Estimated by a model fitted to DFT

We ran ML-predicted r2SCAN+rVV10 on orthorhombic TlAgTe(100) deposited on rhombohedral RbSmO2(10-14) and found that its work of separation is 0.6 J/m².

When cubic YP(100) deposited on trigonal La2O2S(01-11) is calculated with ML-predicted r2SCAN+rVV10 (remark: this method failed a lab check: work of separation), the work of separation is 1.2 J/m².

When Fm-3m ScB12(111) on Fd-3m LaNi2(111) is calculated with ML-predicted r2SCAN+rVV10, the work of separation is 4.5 J/m².

When tetragonal Ba4As2O(001) deposited on cubic ZnS(110) is calculated with ML-predicted r2SCAN+rVV10, the work of separation is 1.1 J/m².

We ran ML-predicted r2SCAN+rVV10 on trigonal BaSb2O6(10-12) deposited on tetragonal ZnGa2Se4(001) and found that its work of separation is 1.3 J/m².

We ran ML-predicted r2SCAN+rVV10 on orthorhombic Y3Ge4(001) deposited on α-Co2Si(101) and found that its work of separation is 3.2 J/m².

When Pnnm CrB4(101) on P4/nmm LiOH(001) is calculated with ML-predicted r2SCAN+rVV10 (remark: this method failed a lab check: work of separation), the work of separation is 0.4 J/m².

When tetragonal CuAl2(110) deposited on hexagonal MoC(11-20) is calculated with ML-predicted r2SCAN+rVV10, the work of separation is 3.4 J/m².

When cubic CoSi2(110) deposited on orthorhombic ScGe(010) is calculated with ML-predicted r2SCAN+rVV10, the work of separation is 2.4 J/m².

We ran ML-predicted r2SCAN+rVV10 on hexagonal LaCu2(0001) deposited on hexagonal Ta2GaC(0001) and found that its work of separation is 3.9 J/m².

We ran ML-predicted r2SCAN+rVV10 on Pm-3m TmTl(110) on I-42d CuInSe2(101) (remark: this method failed a lab check: work of separation) and found that its work of separation is 1.7 J/m².

When tetragonal NbAs(103) deposited on orthorhombic Rb2ZnCl4(001) is calculated with ML-predicted r2SCAN+rVV10 (remark: this method failed a lab check: work of separation), the work of separation is 0.4 J/m².

When hexagonal BN(0001) deposited on tetragonal BaHfN2(001) is calculated with ML-predicted r2SCAN+rVV10, the work of separation is 0.5 J/m².

When body-centered cubic K(100) deposited on rhombohedral Ni3C(11-23) is calculated with ML-predicted r2SCAN+rVV10, the work of separation is 1.5 J/m².

We ran ML-predicted r2SCAN+rVV10 on the CaWO4(001)/Tl(0001) interface (remark: this method failed a lab check: a work of adhesion's change between two substrates) and found that its work of separation is 0.4 J/m².

We ran ML-predicted r2SCAN+rVV10 on orthorhombic VB(010) deposited on orthorhombic Ba2PdF6(100) (remark: this method failed a lab check: work of separation) and found that its work of separation is 1.8 J/m².

We ran ML-predicted r2SCAN+rVV10 on A15 Nb3Au(100) deposited on hexagonal Sr(10-10) and found that its work of separation is 2.2 J/m².

We ran ML-predicted r2SCAN+rVV10 on face-centered cubic Al(111) deposited on cubic CoGa(111) and found that its work of separation is 4.3 J/m².

We ran ML-predicted r2SCAN+rVV10 on α-Ga(111) deposited on orthorhombic CaCl2(100) (remark: this method failed a lab check: work of separation) and found that its work of separation is 0.3 J/m².

When the polar orthorhombic hafnia-type ZrO2(100)/K(110) interface is calculated with ML-predicted r2SCAN+rVV10 (remark: this method failed a lab check: a work of adhesion's change between two substrates), the work of separation is 0.8 J/m².

When hexagonal VP(10-10) deposited on hexagonal Ru(10-10) is calculated with ML-predicted r2SCAN+rVV10, the work of separation is 4.2 J/m².

When orthorhombic CaTi2O4(010) deposited on rhombohedral KLaTe2(10-14) is calculated with ML-predicted r2SCAN+rVV10 (remark: this method failed a lab check: work of separation), the work of separation is 1.2 J/m².

We ran ML-predicted r2SCAN+rVV10 on 3C-Ag(111) deposited on cubic LaS(100) and found that its work of separation is 1.3 J/m².

We ran ML-predicted r2SCAN+rVV10 on orthorhombic CrB(111) deposited on tetragonal MnPd(110) and found that its work of separation is 3.6 J/m².